Surrogate-model predictions

{"formula": "CsCl-type YbIn(110)/tetragonal tin(101) junction", "xc": "estimated r²SCAN+rVV10", "interfacial work of separation [J/m2]": 1.6}
{"formula": "hexagonal nickel nitride (0001)/hexagonal Nb2AlC(0001) junction", "xc": "estimated r²SCAN+rVV10", "interfacial work of separation [J/m2]": 5.5}
{"formula": "N-terminated tungsten carbide-structured tantalum nitride (0001)/beryllium(0001) interface", "xc": "estimated r²SCAN+rVV10", "remark": "this method has passed no lab check, and failed one on pairs that react", "interfacial work of separation [J/m2]": 4.3}
{"formula": "hexagonal hafnium(10-10)/hexagonal lithium peroxide (0001) junction", "xc": "estimated r²SCAN+rVV10", "remark": "this method failed a lab check: work of separation", "interfacial work of separation [J/m2]": 7.4}
{"formula": "hexagonal terbium(10-10)/rock-salt magnesium oxide (100) junction", "xc": "estimated r²SCAN+rVV10", "remark": "this method failed a lab check: work of separation", "interfacial work of separation [J/m2]": 0.9}
{"formula": "Fm-3m TiN(100) on P4mm PbTiO3(210)", "xc": "estimated r²SCAN+rVV10", "remark": "this method failed a lab check: work of separation", "interfacial work of separation [J/m2]": 2}
{"formula": "P21/m TaS3(10-1) on P-6m2 ZrTe(11-20)", "xc": "estimated r²SCAN+rVV10", "interfacial work of separation [J/m2]": 0.7}
{"formula": "orthorhombic Fe3Al2Si4(001)/trigonal selenium(10-10) junction", "xc": "estimated r²SCAN+rVV10", "remark": "this method failed a lab check: work of separation", "interfacial work of separation [J/m2]": 2.7}
{"formula": "tetragonal dizirconium silicide (001)/cubic AuZn(100) junction", "xc": "estimated r²SCAN+rVV10", "interfacial work of separation [J/m2]": 3.6}
{"formula": "Pbcn V2C(110) on P63/m Nb3Se4(10-10)", "xc": "estimated r²SCAN+rVV10", "interfacial work of separation [J/m2]": 2.6}
{"formula": "Zr-terminated calcium zirconate (010)/titanium(0001) interface", "xc": "estimated r²SCAN+rVV10", "remark": "this method failed a lab check: a work of adhesion's change between two substrates", "interfacial work of separation [J/m2]": 2.4}
{"formula": "tetragonal ditungsten boride (211)/hexagonal hafnium diboride (0001) junction", "xc": "estimated r²SCAN+rVV10", "interfacial work of separation [J/m2]": 6}
{"formula": "P63/mmc Ru2B3(10-10) on F-43m CdS(110)", "xc": "estimated r²SCAN+rVV10", "remark": "this method failed a lab check: work of separation", "interfacial work of separation [J/m2]": 1.5}
{"formula": "cubic potassium bromide (100)/cubic antiperovskite potassium auride oxide (100) junction", "xc": "estimated r²SCAN+rVV10", "interfacial work of separation [J/m2]": 0.2}
{"formula": "trigonal CaMg2Bi2(0001)/hexagonal manganese telluride (10-12) junction", "xc": "estimated r²SCAN+rVV10", "interfacial work of separation [J/m2]": 0.7}
{"formula": "L12 CuAu3(110)/monoclinic bismuth scandate (010) junction", "xc": "estimated r²SCAN+rVV10", "remark": "this method failed a lab check: work of separation", "interfacial work of separation [J/m2]": 1.2}
{"formula": "orthorhombic divanadium carbide (111)/rhombohedral PdCoO2(0001) junction", "xc": "estimated r²SCAN+rVV10", "interfacial work of separation [J/m2]": 5.1}
{"formula": "tetragonal digallium pentatelluride (121)/monoclinic hafnium triselenide (001) junction", "xc": "estimated r²SCAN+rVV10", "interfacial work of separation [J/m2]": 0.2}
{"formula": "cubic strontium zirconate (110)/orthorhombic antiperovskite Sr3SiO(100) junction", "xc": "estimated r²SCAN+rVV10", "interfacial work of separation [J/m2]": 0.7}
{"formula": "tetragonal tantalum dioxide (110)/α2-Ti3Al(10-10) junction", "xc": "estimated r²SCAN+rVV10", "interfacial work of separation [J/m2]": 3.6}
{"formula": "lead fluoride (111)/Cu3Au(111) interface", "xc": "estimated r²SCAN+rVV10", "remark": "this method failed a lab check: a work of adhesion's change between two substrates", "interfacial work of separation [J/m2]": 0.8}
{"formula": "P-3m1 PtSe2(0001) on Pnma ZrGe(110)", "xc": "estimated r²SCAN+rVV10", "interfacial work of separation [J/m2]": 0.9}
{"formula": "P4132 Ta3Al2C(110) on Fd-3m Ge(110)", "xc": "estimated r²SCAN+rVV10", "remark": "this method failed a lab check: work of separation", "interfacial work of separation [J/m2]": 3.1}
{"formula": "Ni(111) on Mo-ended MoB2(0001) (rhombohedral MoB2 structure)", "xc": "estimated r²SCAN+rVV10", "remark": "this method has passed no lab check, and failed one on pairs that react", "interfacial work of separation [J/m2]": 4.8}